Estimated by a model fitted to DFT

The Ti–Se complex (Ti(Mg)–Se(O)) in periclase (MgO) was studied in estimated hybrid DFT (HSE06) (remark: shallow levels aren't counted), where its (2+/+) charge transition level above the VBM equals 3.17 eV.
Interstitial Nb (Nb(i)) diffusion in cubic CdTe (space group F-43m) (zinc-blende, charge state +1) was studied in ML-predicted DFT (r2SCAN), where its migration barrier equals 0.89 eV.
Within surrogate hybrid DFT (HSE06), B on C's site next to Ti on C's site in C (space group Fd-3m) (remark: shallow levels aren't counted) is found to have a (+/0) charge transition level above the VBM of 0.66 eV.
Within ML-estimated hybrid DFT (HSE06), the Se–Sb complex (Se(N)–Sb(Si)) in beta-Si3N4 (remark: shallow levels aren't counted) is found to have a (2+/0) charge transition level above the VBM of 2.44 eV.
The Sn–Na complex (Sn(Cu)–Na(Cu)) in cubic Cu2O (space group Pn-3m) was studied in ML-hybrid DFT (HSE06), where its pairing energy (energy released on pairing) for neutral pair from neutral constituents equals 0.13 eV.
The H–Na complex (H(i)–Na(Zr)) in zircon (ZrSiO4) was studied in estimated hybrid DFT (HSE06), where its pairing energy (energy released on pairing) for neutral pair from neutral constituents equals 6.28 eV.
The P–In complex (P(Be)–In(Be)) in α-BeO was studied in ML-predicted hybrid DFT (HSE06), where its pairing energy (energy released on pairing) for neutral pair from neutral constituents equals 3.01 eV.
Within ML-estimated hybrid DFT (HSE06), the O–K complex (O(Al)–K(Al)) in θ-Al2O3 is found to have a pairing energy (energy released on pairing) for K(Al)^{-} + O(Al)^{+} → (K(Al)–O(Al))^{0} of 2.48 eV.
Within ML-hybrid DFT (HSE06), the Cu–vacancy complex (Cu(i)–Va(Zn)) in wurtzite ZnO is found to have a pairing energy (energy released on pairing) for Va(Zn)^{-} + Cu(i)^{2+} → (Va(Zn)–Cu(i))^{+} of 3.22 eV.
S on N's site next to interstitial K in wurtzite AlN (space group P63mc) was studied in ML-predicted hybrid DFT (HSE06) (remark: shallow levels aren't counted), where its (2+/+) charge transition level below the CBM equals 1 eV.
Within ML-hybrid DFT (HSE06), Mn on Ge's site next to P on Ge's site in zinc-blende SiGe (space group F-43m) (an ordered alloy) is found to have a pairing energy (energy released on pairing) for Mn(Ge)^{0} + P(Ge)^{+} → (Mn(Ge)–P(Ge))^{+} of 0.15 eV.
The Ti–Ag complex (Ti(Si)–Ag(Si)) in diamond cubic Si was studied in ML-hybrid DFT (HSE06) (remark: shallow levels aren't counted), where its (+/0) charge transition level above the VBM equals 0.18 eV.
Hf on In's site next to a vacancy of In in CuAu-I ordered InGaAs2 (space group P-4m2) (an ordered alloy) was studied in ML-estimated hybrid DFT (HSE06) (remark: shallow levels aren't counted), where its (-/2-) charge transition level below the CBM equals 0.07 eV.
Interstitial Ge (Ge(i)) diffusion in cubic Sc2O3 (space group Ia-3) (bixbyite, charge state -2) was studied in estimated DFT (r2SCAN), where its migration barrier equals 1.38 eV.
Within ML-estimated hybrid DFT (HSE06), the Na–Mg complex (Na(i)–Mg(Si)) in alpha-quartz SiO2 (remark: shallow levels aren't counted) is found to have a (2+/+) charge transition level above the VBM of 0.28 eV.
The vacancy–Sr complex (Va(In)–Sr(Ga)) in monoclinic InGaZnO4 (space group P2/m) (ordered alloy) was studied in ML-hybrid DFT (HSE06), where its pairing energy (energy released on pairing) for neutral pair from neutral constituents equals 1.73 eV.
A complex of a vanadium interstitial defect and Zn substituting for Ga in zinc-blende GaAs was studied in ML-predicted hybrid DFT (HSE06), where its pairing energy (energy released on pairing) for Zn(Ga)^{-} + vanadium(i)^{2+} → (Zn(Ga)–vanadium(i))^{+} equals 0.82 eV.
The Mn–Ti complex (Mn(i)–Ti(Si)) in 4H-SiC was studied in ML-estimated hybrid DFT (HSE06), where its pairing energy (energy released on pairing) for E_F at midgap equals 0.79 eV.
Within ML-hybrid DFT (HSE06), Sr migration by the vacancy mechanism in GaSb (space group F-43m) (zinc-blende, on Ga's site, paired with a vacancy of Ga, charge +2) is found to have a migration barrier of 2 eV.
Within ML-estimated hybrid DFT (HSE06), the Zr–O complex (Zr(Hf)–O(Hf)) in baddeleyite-type HfO2 is found to have a pairing energy (energy released on pairing) for E_F at the CBM of 0.18 eV.
Va(Ga)-mediated Mn(Ga) diffusion in cubic GaP (space group F-43m) (zinc-blende, charge state -2) was studied in ML-predicted hybrid DFT (HSE06), where its migration barrier equals 2.22 eV.
N migration by the interstitial mechanism in YOF (space group R-3m) (rhombohedral, charge +3) was studied in ML-DFT (r2SCAN), where its migration barrier equals 1.17 eV.
Within ML-estimated DFT (r2SCAN), interstitial As (As(i)) diffusion in hexagonal WSe2 (space group P63/mmc) (bulk 2H, charge state +3) is found to have a migration barrier of 1.48 eV.
Within ML-predicted hybrid DFT (HSE06), the Sn–C complex (Sn(Mo)–C(S)) in 2H-MoS2 (remark: shallow levels aren't counted) is found to have a (-/2-) charge transition level above the VBM of 0.81 eV.
Within ML-estimated hybrid DFT (HSE06), Hf on B's site next to Ti on B's site in h-BN (space group P63/mmc) is found to have a pairing energy (energy released on pairing) for neutral pair from neutral constituents of 1.54 eV.
The Y–Y complex (Y(Ga)–Y(Ga)) in wurtzite GaN (space group P63mc) was studied in surrogate hybrid DFT (HSE06), where its pairing energy (energy released on pairing) for Y(Ga)^{0} + Y(Ga)^{0} → (Y(Ga)–Y(Ga))^{0} equals -0.11 eV.
Interstitial Mo (Mo(i)) diffusion in tetragonal TiO2 (space group P42/mnm) (rutile, charge state +6) was studied in surrogate DFT (r2SCAN), where its migration barrier equals 1.31 eV.
Within estimated DFT (r2SCAN), interstitial W (W(i)) diffusion in cubic InP (space group F-43m) (zinc-blende, charge state +1) is found to have a migration barrier of 1.02 eV.
Sc migration by the vacancy mechanism in Ag (space group Fm-3m) (fcc, on Ag's site, paired with a vacancy of Ag) was studied in ML-predicted DFT (r2SCAN), where its migration barrier equals 0.65 eV.
Within ML-estimated hybrid DFT (HSE06), the Co–In complex (Co(i)–In(Sr)) in antiferrodistortive SrTiO3 is found to have a pairing energy (energy released on pairing) for Fermi level at the host's own trapped hole's level of 0.31 eV.
Within ML-hybrid DFT (HSE06), the W–Sr complex (W(B)–Sr(B)) in c-BAs (remark: shallow levels aren't counted) is found to have a (0/-) charge transition level above the VBM of 1.68 eV.
Within ML-estimated DFT (r2SCAN), Mn migration by the interstitial mechanism in SnO (space group P4/nmm) (tetragonal, charge +1) is found to have a migration barrier of 0.73 eV.